| formula | space group | case | functional | remark | result |
|---|---|---|---|---|---|
| Ga₄NiY (100) surface | Cmcm | - | ML-DFT-r2SCAN | - | work function 4.25 eV |
| Ac₆H₂O₆P₃Zn | Cmcm | - | ML-DFT-HSE06 | - | ε_inf 5.96 |
| LaIrAl4Si2 | P4/mmm | (110) surface | ML-DFT-r2SCAN | - | work function 4.06 eV |
| t-ZrO₂(001)/SrTiO₃(100) junction, lattice match 4 | - | - | ML-r2SCAN+rVV10 | this method failed a lab check | work per unit area to separate the interface into two free surfaces 1.50 J/m^2 |
| O₅Pb₂Tl₂Zr (111) surface | C2/m | - | ML-DFT-r2SCAN | - | VBM depth below vacuum 4.52 eV |
| Ir(111)/In₂O₃(110) (bixbyite type) interface | - | - | ML-r2SCAN+rVV10 with HSE06 band edges | - | E_c − E_F at the interface 0.13 eV |
| AlInSe₆Zn₃ | P6₃/mmc | - | ML-r2SCAN+rVV10 | - | predicted E_gap 1.04 eV |
| TiN(001)/SiC(101̄0) (4H type) interface | - | - | ML-r2SCAN+rVV10 with HSE06 band edges | - | E_c − E_F at the interface 1.59 eV |
| Be₃PdRu₂ | Pbam | - | ML-DFT-r2SCAN | - | isotropic average of the lattice thermal conductivity tensor at 300 K without isotopic disorder (phonon Boltzmann equation, r2SCAN meta-GGA) 18.6 W/mK |
| ordered Cs₁.₅Rb₁.₅CrAgBi₂ | Amm2 | - | ML-r2SCAN+rVV10 | - | electron effective mass m* 0.77 mₑ |
| melt-quenched amorphous gallium aluminum yttrium oxide (Ga₀.₆Al₀.₃₃Y₀.₀₇O₁.₅) | - | - | ML-DFT-r2SCAN | a learned potential made the glass | energy of formation (E_form) -2.63 eV atom⁻¹ |
| Ga₇LaN₈ | Cm | Vac_N, in the growth limit that most favours this defect | ML-r2SCAN with HSE06 band edges | further charges may be stable | formation energy (E_F = E_g/2) 0.51 eV |